Estimates, from a fitted model

Columns: ML-estimated formation enthalpy [eV/atom]; ML-estimated thermal conductivity κ [W/(m K)]; ML-estimated shear modulus [gigapascals]; ML-estimated incompressibility [GPa]; ML-estimated highest phonon frequency [cm⁻¹]
CaLu2Se4 | -2.09 2.09 26.9 60 220
LuPRu | -1.19 13.1 85 170 370
Ce3Mg22 | -0.07 25.4 24.1 40.1 300
S4O5F10 | -1.61 1.36 4.46 7.8 1200
RbIn | -0.21 0.95 6.5 14.1 120
CaH4P2O2 | -1.10 2.26 13.4 19.7 2600
Y4Ti3O12 | -3.69 2.48 94 182 760
Rb4IrWBr12 | -1.24 0.423 6.6 13.2 260